| formula | symmetry | system | functional | remark | result |
|---|---|---|---|---|---|
| strontium orthotitanate | #95 | Ti-site vacancy | ML-DFT-HSE06 | further charges may be stable | (0/+) level relative to the valence band maximum 1.18 eV |
| amorphous Hf45Si33Sc22 oxide | - | - | ML-r2SCAN+rVV10 | a learned potential made the glass | Young's modulus of elasticity 113 GPa |
| cubic HfO<sub>2</sub> (111)/rhombohedral CdCl<sub>2</sub> (0001) stack | - | - | ML-r2SCAN+rVV10 | this method failed a lab check | W<sub>sep</sub> 0.30 J m-2 |
| germanium(IV) sulfide | #14 | Nb substitutional on S, at the chemical potential limit most favorable to the defect | ML-r2SCAN+rVV10 with HSE06 band edges | further charges may be stable | E<sub>form</sub> (E<sub>F</sub> at midgap) 3.46 eV |
| Rb2AgBrF8 | Immm | - | ML-DFT-r2SCAN | - | hole effective mass m<sub>h</sub>* 8.2 mₑ |
| PtPb<sub>6</sub>S<sub>6</sub>I<sub>4</sub>Cl<sub>8</sub> | #12 | - | ML-r2SCAN+rVV10 | - | hole effective mass m<sub>h</sub>* 1.96 mₑ |
| Y<sub>4</sub>ZrCdTe<sub>4</sub>S<sub>5</sub> | #82 | - | ML-GW (G0W0 from r2SCAN) | - | predicted VBM–CBM gap 1.94 eV |
| amorphous Hf75Y13La12 oxide | - | - | ML-DFT-r2SCAN | a learned potential made the glass | static relative permittivity 19.9 |
| Tc<sub>3</sub>OI<sub>7</sub> | #156 | - | ML-r2SCAN and r2SCAN+rVV10 | - | static dielectric constant ε<sub>0</sub> 10.0 |
| Y2Ta3Si4 | P21/c | - | ML-DFT-r2SCAN | - | predicted VBM–CBM gap 0.00 eV |
| Cu<sub>2</sub>Mg<sub>9</sub>S<sub>10</sub> | #164 | Mg<sub>i</sub> diffusion, ion charge: 1, path: the easiest | ML-HSE06 on a learned potential's paths | - | migration energy barrier 0.77 eV |
| Ag<sub>4</sub>Mg<sub>4</sub>In | #12 | - | ML-DFT-r2SCAN | - | shear modulus 26.7 GPa |